ML-r2SCAN meta-GGA gives the (20-21) facet of SrNb intermetallic (P6_3/mmc) an E_vac − E_F of 2.63 eV.

ML-r2SCAN meta-GGA predicts that the crystalline niobium carbide/a-SiO2 interface (remark: a learned potential made the glass; this method failed a lab check) has an effective work function of the metal on the dielectric of 4.05 eV.

ML-r2SCAN meta-GGA gives Hf5Si2Bi (I4/mcm) a plasma frequency ω_p of 2.71 eV.

ML-PBEsol+U gives the magnesium thorium oxide Mg2ThO4 (P4/nmm) a static dielectric constant ε_0 of 22.5.

ML-r2SCAN and r2SCAN+rVV10 gives CsK3Pr2F10 (C2) an optical dielectric constant of 2.16.

ML-r2SCAN with HSE06's shift gives amorphous Ga55Al29B16 oxide (remark: a learned potential made the glass; this method failed a lab check) an estimated Tauc gap of 4.12 eV.

ML-HSE06 hybrid DFT gives antimony-site oxygen (OSb) in K3Sb (tripotassium antimonide) (Fm-3m) (remark: further charges may be stable) a donor level (+1/0) above E_v of 1.00 eV.

ML-DFT (PBEsol) gives GeMo4CN2 (P2/c) a ρ(300 K) of 53 μΩ·cm.

ML-r2SCAN meta-GGA gives glassy 72.6SiO2–27.4Sc2O3 (mol%) (remark: a learned potential made the glass) an energy of formation (E_form) of -3.21 eV/atom.

ML-r2SCAN+rVV10 predicts that glassy 60.2ZrO2–20.5Al2O3–19.3SiO2 (mol%) (remark: a learned potential made the glass) has an E of 128 GPa.

ML-r2SCAN meta-GGA predicts that CsWSbO6 (Ima2) has a compression modulus of 116 GPa.

ML-r2SCAN meta-GGA gives a neutral thulium vacancy (VTm) in strontium thulium osmium silicide SrTm2Os3Si9 (Cm) (Tm-rich) a formation enthalpy of 4.67 eV.